Calculated results with some random noise added

alpha-quartz GeO2, Hf_Ge–N_O center by approximate HSE06 → (0/−) charge transition level below the CBM 1.06 eV
GaN, O_N–N_i center by approximate HSE06 (remark: O_N–N_i(-2) has rearranged away from the named sites) → (0/2−) charge transition level below the CBM 0.37 eV
HfZrO4 in Pc, Al_Hf–Mg_Hf center, ordered alloy by approximate HSE06 (remark: the host may rearrange around Al_Hf–Mg_Hf(-1)) → (−/3−) charge transition level below the CBM 3.98 eV
InGaZnO4 in P2/m, Li_Zn–Zn_Ga center, ordered alloy by approximate HSE06 → (0/−) charge transition level below the CBM 2.34 eV
α-quartz SiO2 in P3_221, Ga_Si–N_O center by approximate HSE06 → (+/0) charge transition level below the CBM 5.45 eV